Estimates from a network trained on simulations for known or invented materials (not simulated directly).

With ML-r²SCAN with hybrid band edges, we obtain for an a-NbO1.82N0.45/InGaAs2 gate stack (remark: a learned potential made the glass; this method failed a lab check) a conduction band offset (insulator relative to the semiconductor) of 1.15 eV. Calculations on Sr(111) on KBr(110) (rock salt structure) with ML-r²SCAN+rVV10 with HSE06 band edges yield a Schottky barrier to the conduction band of 0.75 eV.